# Learned estimates of DFT results for possibly hypothetical materials

MgPtZn₂ (Pmmn, orthorhombic) by ML-r²SCAN -> resistivity scaling figure of merit ρλ for the best axis 9.1 ×10⁻¹⁶ Ω m²
Cu₂Nb₂Ru (I4/mmm, tetragonal) by ML-r²SCAN -> resistivity scaling figure of merit ρλ for the best axis 10.9 ×10⁻¹⁶ Ω m²